Estimates for ideal, clean interfaces

Pt(111)/Zr-terminated ZrB$_2$(0001) (aluminium diboride structure) interface
functional: estimated r2SCAN+rVV10
remark: this method has passed no lab check, and failed one on pairs that react
ideal work of separation: 6.05 J m-2

P4/mmm CoPt(101) on Pm-3m NiAl(111)
functional: estimated r2SCAN+rVV10
ideal work of separation: 3.66 J m-2

Pd(001) on Ta2Si(112) (CuAl2 structure)
functional: estimated r2SCAN+rVV10
remark: this method has passed no lab check, and failed one on pairs that react
ideal work of separation: 4.55 J m-2

Pm-3n W(100)/Fd-3m ZnAl$_2$S$_4$(100) junction
functional: estimated r2SCAN+rVV10
remark: this method failed a lab check: work of separation
ideal work of separation: 3.01 J m-2